# Values estimated by a neural network for real and hypothetical materials

formula & symmetry & functional & remark & result \\
\hline
monoclinic VAgLaO4 & P2/c & ML-r2SCAN & - & enthalpy of formation -2.58 eV/atom \\
amorphous Ti48Ge36In16 oxide & - & ML-r2SCAN+rVV10 & a learned potential made the glass & formation energy -2.51 eV/atom \\